Estimated by a model fitted to DFT

Within estimated r²SCAN+rVV10, YAg(110)/TbVO4(110) (remark: this method failed a lab check: work of separation) is found to have a work of separation of 1.9 J m⁻².
Within estimated r²SCAN+rVV10, Cu(100)/Pt2Si(100) is found to have a work of separation of 3.1 J m⁻².